Surrogate-model predictions

We ran ML-predicted r2SCAN+rVV10 on the CuZn(110)–LiYF4(112) interface (remark: this method failed a lab check: a work of adhesion's change between two substrates) and found that its ideal work of separation (W_sep) is 0.36 J/m². When Pm-3m FeNi3(111) on I4/mcm Mo5Si3(110) is calculated with ML-predicted r2SCAN+rVV10, the separation work is 4.22 J/m². When Cmcm ZrSi(001)/P6_3mc MoN(11-20) is calculated with ML-predicted r2SCAN+rVV10, the separation work is 3.85 J/m². We ran ML-predicted r2SCAN+rVV10 on Pm-3n Nb3Ge(110)/Pm-3m BaNbO3(110) and found that its separation work is 2.11 J/m². We ran ML-predicted r2SCAN+rVV10 on P-42_1m AgYTe2(001)/P-42_1m BaS3(100) and found that its separation work is 0.62 J/m². We ran ML-predicted r2SCAN+rVV10 on Pm-3m CuAu3(110)/P2_1/c Pd7Se2(001) and found that its separation work is 2.41 J/m². When Pm-3m Cu3Au(100) on P6/mmm MgB2(0001) is calculated with ML-predicted r2SCAN+rVV10, the separation work is 4.18 J/m². When P-3m1 La2O3(0001)/R-3m TlBiTe2(0001) is calculated with ML-predicted r2SCAN+rVV10, the separation work is 0.22 J/m².